Estimates, from a fitted model

Table. ML-estimated melting temperature [kelvins].
Li3Er2Cl9 = 833
NaZrSN = 1822
lead(IV) iodide = 518
AlAu (Pm-3m, #221) = 1181
ZrZn2Se2S2 (I4/mmm, #139) = 1400
Sr9GdFeSe3S9 = 1777
Na2Zr3Cl14 = 689
AgAlGeS4 = 1111